Machine-learning estimates, not calculations

SiC, interstitial F atoms with charge +1, 3C / ML-estimated HSE06 / hopping barrier for long-range diffusion 2.72 eV